Output of a DFT surrogate for real and hypothetical materials

[ML-DFT-r2SCAN] YAu5Al2 [Immm]: mean imaginary dielectric constant ε₂ due to interband transitions at wavelengths of 800 to 2500 nm = 46.7
[ML-DFT-r2SCAN] Ca2PtSn2Si [Fmmm]: mean imaginary dielectric constant ε₂ due to interband transitions at wavelengths of 800 to 2500 nm = 18.4
[ML-r²SCAN+rVV10] InSb2Au3 [P-3m1]: mean imaginary dielectric constant ε₂ due to interband transitions at wavelengths of 800 to 2500 nm = 55.7
[ML-DFT-r2SCAN] Ac2Mg3ScGa7 [Cm]: mean imaginary dielectric constant ε₂ due to interband transitions at wavelengths of 800 to 2500 nm = 38.0
[ML-DFT-r2SCAN] Sn7Mg2Ag2 [Imm2]: mean imaginary dielectric constant ε₂ due to interband transitions at wavelengths of 800 to 2500 nm = 63.0
[ML-DFT-r2SCAN] YFeRh2C [P4/mmm]: mean imaginary dielectric constant ε₂ due to interband transitions at wavelengths of 800 to 2500 nm = 24.5
[ML-r²SCAN+rVV10] AgTe2Se [P3m1]: mean imaginary dielectric constant ε₂ due to interband transitions at wavelengths of 800 to 2500 nm = 32.0
[ML-r²SCAN+rVV10] Zn3Ag3SbP2 [C2221]: mean imaginary dielectric constant ε₂ due to interband transitions at wavelengths of 800 to 2500 nm = 8.8
[ML-r²SCAN+rVV10] Ba2Au2Bi3 [C2/m]: mean imaginary dielectric constant ε₂ due to interband transitions at wavelengths of 800 to 2500 nm = 33.1
[ML-DFT-r2SCAN] Cr3Rh4Si [I4/mmm]: mean imaginary dielectric constant ε₂ due to interband transitions at wavelengths of 800 to 2500 nm = 48.6
[ML-DFT-r2SCAN] GeRuPtGa [P-4]: mean imaginary dielectric constant ε₂ due to interband transitions at wavelengths of 800 to 2500 nm = 22.3
[ML-DFT-r2SCAN] Ca3Fe5 [R3m]: mean imaginary dielectric constant ε₂ due to interband transitions at wavelengths of 800 to 2500 nm = 36.6
[ML-DFT-r2SCAN] O4Au3Ni [I4/mmm]: mean imaginary dielectric constant ε₂ due to interband transitions at wavelengths of 800 to 2500 nm = 10.1
[ML-r²SCAN+rVV10] CuCo2Se3 [P3m1]: mean imaginary dielectric constant ε₂ due to interband transitions at wavelengths of 800 to 2500 nm = 22.9
[ML-DFT-r2SCAN] Sr2RhAu3V4 [P-4m2]: mean imaginary dielectric constant ε₂ due to interband transitions at wavelengths of 800 to 2500 nm = 34.0
[ML-r²SCAN+rVV10] Pr3RuCl3 [Pnma]: mean imaginary dielectric constant ε₂ due to interband transitions at wavelengths of 800 to 2500 nm = 8.2
[ML-DFT-r2SCAN] PdRh2Mg [I-4m2]: mean imaginary dielectric constant ε₂ due to interband transitions at wavelengths of 800 to 2500 nm = 63.4
[ML-DFT-r2SCAN] Ta4NiMn3 [C2/m]: mean imaginary dielectric constant ε₂ due to interband transitions at wavelengths of 800 to 2500 nm = 37.8
[ML-DFT-r2SCAN] Th3ScTaZn3Cu16 [Pm]: mean imaginary dielectric constant ε₂ due to interband transitions at wavelengths of 800 to 2500 nm = 58.7
[ML-r²SCAN+rVV10] Rb4Sb3 [I-43d]: mean imaginary dielectric constant ε₂ due to interband transitions at wavelengths of 800 to 2500 nm = 1.7
[ML-DFT-r2SCAN] Ca6NiGa2 [P-62m]: mean imaginary dielectric constant ε₂ due to interband transitions at wavelengths of 800 to 2500 nm = 34.4
[ML-DFT-r2SCAN] Zr2YAu [P4/mmm]: mean imaginary dielectric constant ε₂ due to interband transitions at wavelengths of 800 to 2500 nm = 46.2
[ML-DFT-r2SCAN] Sr3ScAl8 [P42/n]: mean imaginary dielectric constant ε₂ due to interband transitions at wavelengths of 800 to 2500 nm = 38.6
[ML-DFT-r2SCAN] MgRhIrGe [F-43m]: mean imaginary dielectric constant ε₂ due to interband transitions at wavelengths of 800 to 2500 nm = 26.0
[ML-DFT-r2SCAN] Sr3Pd3Au8 [Immm]: mean imaginary dielectric constant ε₂ due to interband transitions at wavelengths of 800 to 2500 nm = 31.5
[ML-DFT-r2SCAN] Ca3Y3Pd4 [Amm2]: mean imaginary dielectric constant ε₂ due to interband transitions at wavelengths of 800 to 2500 nm = 39.6
[ML-DFT-r2SCAN] VAgSn [F-43m]: mean imaginary dielectric constant ε₂ due to interband transitions at wavelengths of 800 to 2500 nm = 22.1
[ML-DFT-r2SCAN] Cr7Ga3Fe12Ru [R-3m]: mean imaginary dielectric constant ε₂ due to interband transitions at wavelengths of 800 to 2500 nm = 50.3
[ML-DFT-r2SCAN] Pd2SnAl [P21]: mean imaginary dielectric constant ε₂ due to interband transitions at wavelengths of 800 to 2500 nm = 32.9
[ML-DFT-r2SCAN] EuZnSi [P63/mmc]: mean imaginary dielectric constant ε₂ due to interband transitions at wavelengths of 800 to 2500 nm = 15.9
[ML-DFT-r2SCAN] Ba2Ag3Mg4Ga [P-4m2]: mean imaginary dielectric constant ε₂ due to interband transitions at wavelengths of 800 to 2500 nm = 45.3
[ML-DFT-r2SCAN] SiSn [P63/mmc]: mean imaginary dielectric constant ε₂ due to interband transitions at wavelengths of 800 to 2500 nm = 15.5